Estimates, from a fitted model

Columns: ML-estimated ε_∞; ML-estimated bulk modulus [GPa]; ML-estimated atomic volume [Å³]
In$_{1.3}$Cu$_{0.58}$Se$_{2.42}$: 7.5 37.9 26.1
AgFeF3: 2.7 82 12.95
BiO$_9$Br$_3$: 4.1 33.4 15.57
Pb$_{1.83}$Mg$_{0.4}$Nb$_{1.6}$O$_{6.39}$: 5.7 91 13.78
Fe2Si3O8 [P63mc]: 2.8 106 11.37
Zn$_2$SeO: 5.3 93 16.83
Tl$_2$Re$_3$S$_6$: 10 42.2 21.5
La$_{0.41}$In$_{0.05}$B$_{0.54}$N$_{0.8}$As$_{0.2}$: 7.2 106 14.54
SnBr: 7.9 20.0 32.2
Cu$_{0.38}$Cr$_2$Fe$_{0.62}$S$_4$: 12 88 17.35
AlIn2Sb3: 13 50 32.2
KAl(MoO$_4$)$_2$: 3.2 32.7 15.67
I$_2$O$_7$: 3.9 28.2 14.39
TaN$_3$: 10 184 10.74
CoS$_3$: 12 92 15.52
BeY$_{0.08}$Sb$_{1.92}$Te$_4$: 21 28.1 30.0
ordered AgBr$_{0.6}$I$_{0.4}$: 4.4 29.6 28.8
Nd$_2$MnNiO$_6$: 5.5 170 11.34
KFe(MoO4)2: 3.7 31.0 16.38
TlErO$_3$: 4.7 153 14.24
CsCeCdS3: 4.2 28.1 29.9
Mg0.13Nb1.87Pb1.83O6.39 [Fd-3m]: 5.8 108 14.03
Cs$_3$Ba$_3$Ho$_3$Si$_4$O$_{17}$: 3.2 76 16.06
Ba$_{0.1}$Ca$_{0.9}$F$_2$ [No. 225]: 2.1 78 14.24